- GaN (101̄0)–WIr₃ interface: ML-r2SCAN interfacial energy 2.5 J m-2
- amorphous SiO₂/HfO₂ stack with an oxide layer whose cations are 50% niobium and 50% tantalum: ML-r2SCAN (remark: a learned potential made the glass; this method failed a lab check; the HfO2 is largely crystalline) Vth change -0.22 V
- Nb₃B₂ (111)/Ga₇Te₁₀ (011̄2) contact: ML-r²SCAN+rVV10 with HSE06 band edges (remark: this method failed a lab check) E_c − E_F at the interface 0.8 eV
- rhombohedral Sn₃Se₄(0001) (#166): an ML model of the study of adsorption in HSE06 (starting from r²SCAN's structures) HSE06 adsorption energy of CO 0.0 eV
- Ti₅Si₄ (001)/PbF₄ (001) contact: ML-r²SCAN+rVV10 with HSE06 band edges (remark: this method failed a lab check) E_c − E_F at the interface -0.1 eV
- orthorhombic Rh₄Zr₃Si₄ (#71): ML-r2SCAN plasma frequency 3.3 eV
- glassy Hf₀.₆₈Al₀.₁₇Si₀.₁₅O₁.₄₉N₀.₂₈: ML-r2SCAN (remark: a learned potential made the glass) static dielectric constant ε_0 16
- triclinic AgNbTi₂TaNaO₁₀ (#2): ML-HSE06 optical permittivity ε_opt 4.5
- β-(AlₓIn₁₋ₓ)₂O₃ (x = 0.75)/β-Al₀.₂₅In₀.₂₅Ga₁.₅O₃ interface, (010) orientation, at the in-plane lattice constant of β-Al₁.₂₅Ga₀.₇₅O₃: an ML model of a dielectric-dependent hybrid + spin-orbit coupling (remark: this method failed a lab check) valence band offset of β-Al₁.₅In₀.₅O₃ with respect to β-Al₀.₂₅In₀.₂₅Ga₁.₅O₃ -0.2 eV
- trigonal cadmium pertechnetate (#164): ML-r²SCAN+rVV10 bulk modulus B 23 GPa
- Ba₂PCl (101̄4)/CuGaS₂ (101) junction: ML-r²SCAN+rVV10 with HSE06 band edges valence band offset of Ba₂PCl with respect to CuGaS₂ 0.6 eV
- monoclinic Bi₅Sb₂O₁₂(011) (#12): ML-LDA E_surf 0.4 J m-2
- tetragonal AlBe₂AgTe₄ (#121), missing Be atom (v_{Be}): ML-HSE06 (remark: further charges may be stable) acceptor level (0/-1) above E_v 0.2 eV
- cubic Al₈SbAs₇ (#216), Al vacancy (v_{Al}) diffusion, ion charge: 3, path: the easiest: ML-r²SCAN on a learned potential's paths activation energy for migration 2.0 eV
- amorphous Hf54Pb30Sc9Y7 oxide: ML-r²SCAN+rVV10 (remark: a learned potential made the glass) Young's modulus of elasticity 85 GPa
- Cr (100) on an Ag₂SiS₃ (001) substrate: ML-r²SCAN+rVV10 (remark: this method failed a lab check) work of separation 1.7 J m-2